# Surrogate-model predictions for materials that may not exist (not calculations)

When a substitutional fluorine impurity at the oxygen site in zircon-type ErO4P is calculated with ML-r²SCAN with HSE06 band edges (remark: further charges may be stable; 4f levels left out), the (+/0) level relative to the valence band maximum is 4.8 eV.

We ran ML-HSE06 on a tungsten interstitial in Li3O12TbW3 (space group Pbcn, no. 60) (remark: further charges may be stable; 4f levels left out) and found that its (+/0) level relative to the valence band maximum is 4.5 eV.

When Ni2PtRb2Se4 (space group Fmmm, no. 69) is calculated with ML-r²SCAN+rVV10, the predicted bandgap is 0.7 eV.

We ran ML-PBEsol on Ga3Mg (space group I-42d, no. 122) and found that its electron-phonon resistivity at 300 K is 22 uOhm cm.

When BiCo2Ga9 (space group R3, no. 146) is calculated with ML-r2SCAN, the ωp is 2.8 eV.

We ran ML-r2SCAN on largely disordered SbZn on amorphous ZrO2 with 2 O/nm² between them (remark: a learned potential made the glass) and found that its unrelaxed work of separation is 1.8 J/m^2.

We ran ML-r2SCAN on the (111) surface of GaO2PdSr2 (space group P4/nmm, no. 129) and found that its E_vac − EF is 2.5 eV.

When BaO24Pt4Sr3W4 (space group Imm2, no. 44) is calculated with ML-r²SCAN+U and HSE06, the static εr is 18.